Estimated by a model fitted to DFT

When Ag on Zn's site next to a vacancy of Zn in wurtzite ZnO is calculated with estimated HSE06, the binding energy (positive if they attract) (Ag_Zn(0) + v_Zn(+1) → Ag_Zn–v_Zn(+1)) is 0.86 eV.
We ran ML-estimated HSE06 on the I_O-V_O pair [+1] in Y2O3 (bixbyite) and found that its kinetic barrier to long-range diffusion is 3.03 eV.
We ran ML-estimated r2SCAN on Mo on interstitial sites in charge state +3 in tetragonal SrTiO3 and found that its migration enthalpy is 2.4 eV.
When one Ta atom in place of a host Hf atom next to K at a site normally held by Hf in monoclinic HfO2 in P21/c is calculated with ML-estimated HSE06 (remark: shallow levels aren't counted), the position of the +2/+1 level above the VBM is 0.72 eV.
When a complex of a C atom occupying a Si site and Nb in place of one Si atom in α-quartz SiO2 is calculated with surrogate HSE06, the energy lowering upon pairing, C_Si(0) + Nb_Si(-1) + e⁻ → C_Si–Nb_Si(-2) is 1.61 eV.
When the H_i-Na_i pair in Si2N2O in Cmc21 is calculated with surrogate HSE06 (remark: shallow levels aren't counted), the position of the 0/-2 level above the VBM is 6.22 eV.
We ran estimated HSE06 on Hf_int with charge +1 in rhombohedral YOF and found that its hopping barrier for long-range diffusion is 2.06 eV.
When Sn migration by the interstitial mechanism in In2O3 in Ia-3 (bixbyite, charge 0) is calculated with estimated r2SCAN, the hopping barrier for long-range diffusion is 1.13 eV.
When a nearest-neighbor pair of In substituting for Al and C in place of one N atom in wurtzite AlN is calculated with ML-predicted HSE06 (remark: shallow levels aren't counted), the transition level above valence band (0/-1) is 1.88 eV.
We ran ML-estimated HSE06 on barium substituting for lanthanum next to an Y_La substitution in hexagonal La2O3 and found that its binding energy for all-neutral constituents is 0.24 eV.
When the 0 state of S(i) in ZnTe in F-43m (zinc-blende) is calculated with ML-r2SCAN, the kinetic barrier to long-range diffusion is 0.58 eV.
We ran ML-estimated r2SCAN on vacancy-mediated S_O (V_O partner) in charge state +2 in garnet Y3Al5O12 and found that its hopping barrier for long-range diffusion is 1.83 eV.
When the interstitial Zn atom, q = +2 in AlAs (zinc-blende) is calculated with ML-estimated HSE06, the long-range migration barrier is 0.55 eV.
We ran estimated HSE06 on a complex of the Li-on-La substitution and one Ba atom in place of a host La atom at nearest-neighbour separation in rhombohedral perovskite LaAlO3 and found that its binding energy of the pair in charge state -3 is -0.06 eV.
We ran estimated HSE06 on an extra, interstitial hydrogen atom beside boron substituting for aluminum in α-Al2O3 and found that its neutral binding energy is 1.06 eV.
We ran ML-estimated HSE06 on a nearest-neighbor pair of a chlorine atom occupying an arsenic site and carbon in place of one arsenic atom in zinc-blende BAs and found that its charge-conserving binding energy for C_As(-1) + Cl_As(+1) → C_As–Cl_As(0) is 0.78 eV.